According to ML-r2SCAN+rVV10 with HSE06 band edges, SnNb₂O₆ (100) (C2/c) with a Na (100) (Im3̄m) overlayer (remark: this method failed a lab check) has an electron barrier height of 0.38 eV.
At the ML-r2SCAN+rVV10 with HSE06 band edges level, BeTe (110) (F4̄3m) with a NiSb (0001) (P6₃/mmc) overlayer (remark: this method failed a lab check) shows an electron barrier height of 1.46 eV.
According to ML-r2SCAN+rVV10 with HSE06 band edges, CuRhO₂ (011̄2) (R3̄m) with a NiSb (0001) (P6₃/mmc) overlayer (remark: this method failed a lab check) has an electron barrier height of 1.18 eV.
At the ML-r2SCAN+rVV10 with HSE06 band edges level, MgMoO₄ (110) (C2/m) with a PtAl (100) (P2₁3) overlayer (remark: this method failed a lab check) shows an electron barrier height of 0.94 eV.
At the ML-r2SCAN+rVV10 with HSE06 band edges level, P63/mmc Cd(0001) on P42/nmc HfO2(101), fit 4 (remark: this method failed a lab check) shows an electron barrier height of 1.77 eV.
According to ML-r2SCAN+rVV10 with HSE06 band edges, Cmce Ga(100) on Pnma MoO3(100) (remark: this method failed a lab check) has an electron barrier height of 0.25 eV.
According to ML-r2SCAN+rVV10 with HSE06 band edges, AgScO₂ (011̄2) (R3̄m) with a Co₂Si (001) (Pnma) overlayer (remark: this method failed a lab check) has an electron barrier height of 1.29 eV.
At the ML-r2SCAN+rVV10 with HSE06 band edges level, CuGaS₂ (110) (I4̄2d) with a Cu (111) (Fm3̄m) overlayer (remark: this method failed a lab check) shows an electron barrier height of 0.98 eV.
According to ML-r2SCAN+rVV10 with HSE06 band edges, MgCN₂ (011̄2) (R3̄m) with a PdCoO₂ (011̄2) (R3̄m) overlayer (remark: this method failed a lab check) has an electron barrier height of 3.13 eV.
According to ML-r2SCAN+rVV10 with HSE06 band edges, Pm-3m BaMoO3(100) on R-3m Bi2Te3(0001) (remark: this method failed a lab check) has an electron barrier height of -0.90 eV.
At the ML-r2SCAN+rVV10 with HSE06 band edges level, La₂Zr₂O₇ (110) (Fd3̄m) with a Ti₂O₃ (0001) (R3̄c) overlayer (remark: this method failed a lab check) shows an electron barrier height of 1.19 eV.
At the ML-r2SCAN+rVV10 with HSE06 band edges level, GeO₂ (100) (P4₂/mnm) with an Au (111) (Fm3̄m) overlayer (remark: this method failed a lab check) shows an electron barrier height of -0.14 eV.
At the ML-r2SCAN+rVV10 with HSE06 band edges level, Mg₂Si (111) (Fm3̄m) with an YMg (100) (Pm3̄m) overlayer (remark: this method failed a lab check) shows an electron barrier height of -0.10 eV.
According to ML-r2SCAN+rVV10 with HSE06 band edges, ZrO₂ (110) (Pca2₁) with a RhSi (100) (P2₁3) overlayer, coincidence cell 2 (remark: this method failed a lab check) has an electron barrier height of 1.76 eV.
At the ML-r2SCAN+rVV10 with HSE06 band edges level, SrTiO₃ (110) (Pm3̄m) with an AuZn (110) (Pm3̄m) overlayer, coincidence cell 2 (remark: this method failed a lab check) shows an electron barrier height of 0.23 eV.
At the ML-r2SCAN+rVV10 with HSE06 band edges level, ZnAl₂O₄ (110) (Fd3̄m) with a TiTc (100) (Pm3̄m) overlayer (remark: this method failed a lab check) shows an electron barrier height of 2.26 eV.